Estimates for ideal, clean interfaces

| Compound | Method | Work of separation (WoS) [J m⁻²] |
|---|---|---|
| ZrIr3(111) on BaNbO3(100) | estimated r²SCAN+rVV10 | 2.7 |
| LiPb(10-11) on Ru(0001) | estimated r²SCAN+rVV10 | 2.5 |